ML-r2SCAN+rVV10 predicts that As15Ga9S14Se62 glass (remark: a learned potential made the glass) has a formation energy per atom (E_form) of -0.11 eV atom⁻¹.